Li2ZnSnS4 (I-4) by ML-HSE -> ε_inf 4.5
Cd2ZnTeO6 (R3, No. 146) by ML-HSE -> ε_inf 4.0
HgZn4BeTe6 (P-42_1m, No. 113) by ML-r²SCAN -> ε_inf 8
ZnAl2GeSe6 (P1) by ML-HSE -> ε_inf 6.0
CoTlS2 (P-4m2, No. 115) by ML-HSE -> ε_inf 9
SrCaSn2N4 (P4mm) by ML-r²SCAN -> ε_inf 6.3
K4P4O12·2H2O (P-1, No. 2) by ML-r²SCANh -> ε_inf 2.2
Zn2SnSiAs4 (P-1, No. 2) by ML-HSE -> ε_inf 11